Estimates, from a fitted model

# ML-estimated heat of formation [eV per atom]; ML-estimated thermal conductivity [W/(m K)]; ML-estimated modulus of elasticity [GPa]; ML-estimated volume per atom [Å³]
F4 In1 [No. 15] -2.29 4.80 61 13.26
Al3 Cs1 F10 -3.81 3.01 85 13.28
Cr2Cu2GeO10 -1.45 2.63 80 12.71
Fe3O2 [Pnma] -1.06 5.4 140 10.58
Sc2Fe7 -0.18 17.7 165 13.68
Ca1 Ge2 Ni2 -0.55 26.2 105 16.62
Al1 H6 Rb3 -0.31 1.57 28.1 18.32
scandium dioxide (ScO₂) -3.31 11.3 235 10.66
bismuth selenochloride (BiSeCl) -0.67 0.98 32.3 27.4
Cu3AuSe2 -0.16 0.65 49.4 17.57
Al1 F3 H12 O6 -1.56 1.71 34.2 8.31
HfC₀.₈₇₀₃B₀.₀₉₆₇ -1.07 31.2 421 12.75
Co2 Cs7 I11 -1.36 0.54 13.6 46.8
K2Co2S3O12 -1.76 2.49 61 13.20
Lu1 O3 -2.45 3.15 141 11.53
S4 Sr1 W1 [No. 13] -1.13 1.67 35.7 25.1